ML estimates for possibly hypothetical materials

Compound	Symmetry	Method	Width of hyperbolic range [eV]
Cs2 S1 Te2 Tl2	C2/m, monoclinic	ML-r2SCAN+rVV10	0.490